Estimates, from a fitted model

# ML-estimated bandgap [eV]; ML-estimated bulk modulus [GPa]; ML-estimated hardness [gigapascals]
GaSb4AsPb4O18: 3.5 74 4.4
Cu1.95Zn1.1Si0.048Sn0.912Se4: 1.1 62 2.5
Cs4O15Rh6Sn4: 1.3 55 6.0
Rb2FeGe3Se8: 1.8 21.3 1.6
InBSe3: 2.0 34.2 2.6
Fe2Cu2SiC8O10: 3.0 52 4.6
Rb0.25Cs0.75Br: 6.9 15.6 0.17
In2VTe3.85Zr0.15: 0.37 27.5 1.5
Ag3.52Eu6Sn3.48S16: 1.8 53 2.3
MgS4SiTl2: 2.6 29.0 1.3
H6MgMn3O10: 2.1 85 6.3
Ba1.01AgAs0.94Si0.06: 0.80 50 2.5
ZnGa1.2Al0.8Se4: 2.8 47.8 3.1
PtS6Sr4: 1.7 58 2.9
Lu0.16Nd0.84VO4: 3.6 119 5.9
Ga0.9Hg0.11Sb0.89Te0.1: 0.61 56 3.6